Machine-learning estimates, not calculations

crystal  functional  remark  work of separation [J m⁻²]
P-421m BaSe3(001)/F-43m NbRuSb(110) interface  ML-predicted r2SCAN+rVV10  -  2.13
R-3m Ti5Al2C3(0001)/Cmm2 V2MoO8(010) interface  ML-predicted r2SCAN+rVV10  this method failed a lab check: work of separation  4.9
R-3m Sb(0001)/Fd-3m Si(111) interface  ML-predicted r2SCAN+rVV10  this method failed a lab check: work of separation  1.21
Al(001)–wurtzite-type AlN(10−10) interface  ML-predicted r2SCAN+rVV10  this method failed its lab check  2.15